compound	space group	case	theory	result
Ac3 Ge4 Zr4	Immm, #71	(114) facet	ML-r2SCAN	r²SCAN adsorption energy of H -1.16 eV
Zr3Sc7	P-4m2	(115) surface	ML-RPBE	E_ads(C) from RPBE 0.08 eV
Co1 Cr1 Ni1 O6 Ta1	R-3, #148	(0001) facet	ML-r2SCAN	r²SCAN adsorption energy of F -0.34 eV
Ga3 Nb2 Si1	P6_3/mmc, #194	(0001) facet	ML-RPBE	E_ads(H) from RPBE -0.08 eV
Bi12 Cu6 O14 Se6 Y1	P4mm, #99	(001) facet	ML-RPBE	E_ads(O) from RPBE 0.71 eV
Mo1 Pb3 S6	P6_322, #182	(11-20) facet	ML-RPBE	E_ads(O) from RPBE 1.40 eV
La4 Ni5	I4/mmm, #139	(301) facet	ML-RPBE	RPBE adsorption energy of OH -1.85 eV
Ge4 Ni4 Pb1	Cmce, #64	(310) facet	ML-RPBE	E_ads(N) from RPBE 0.94 eV
In1 N1 Pr3	Pm-3m, #221	(111) facet	ML-r2SCAN	E_ads of H2O (r2SCAN) -1.08 eV
C1 N2 O1 Zn2	P4/nmm, #129	(100) facet	ML-RPBE	E_ads(H) from RPBE 0.79 eV
Gd3AsO7	Cmcm	(011) surface	an ML model of the study of adsorption in HSE06+D4 (starting from r2SCAN's structures)	adsorption energy E_ads of OH calculated using HSE06 with the D4 dispersion correction 0.87 eV
Ga2 Sm3	P2/m, #10	(14-1) facet	ML-r2SCAN	E_ads of CH3 (r2SCAN) -0.27 eV
Al4 Pd3 Pt1	C2, #5	(201) facet	ML-RPBE	E_ads(C) from RPBE 3.48 eV
Ag5 La3 Ni5 Sn10 Zr2	P4/nmm, #129	(112) facet	ML-RPBE	E_ads(H) from RPBE -0.45 eV
silicon diphosphate	R-3, #148	(21-31) facet	ML-RPBE	E_ads(H) from RPBE 0.58 eV
Ag1 In4 Sr1	Cmcm, #63	(010) facet	ML-RPBE	E_ads(O) from RPBE -0.08 eV